Zn(0001)/polar orthorhombic hafnia-structured HfO2(100) interface by ML-r2SCAN+rVV10 (remark: this method failed a lab check) => work of separation 0.53 J/m2
Bi(0001)/O-terminated PdCoO2(0001) interface by ML-r2SCAN+rVV10 (remark: this method failed a lab check) => work of separation 1.49 J/m2
Ni(001)/CaF2(111) interface by ML-r2SCAN+rVV10 (remark: this method failed a lab check) => work of separation 0.60 J/m2
Bi(0001)/NbC(110) interface by ML-r2SCAN+rVV10 (remark: this method failed a lab check) => work of separation 1.53 J/m2
CuAu(101)/SnO2(110) interface by ML-r2SCAN+rVV10 (remark: this method failed a lab check) => work of separation 1.35 J/m2
Li(110)/Y2SiO5(001) interface by ML-r2SCAN+rVV10 (remark: this method failed a lab check) => work of separation 1.15 J/m2
Pd(001)/β-gallia-structured Al2O3(100) interface by ML-r2SCAN+rVV10 (remark: this method failed a lab check) => work of separation 0.84 J/m2
CuAu(101)/corundum-structured Al2O3(01−12) interface by ML-r2SCAN+rVV10 (remark: this method failed a lab check) => work of separation 1.00 J/m2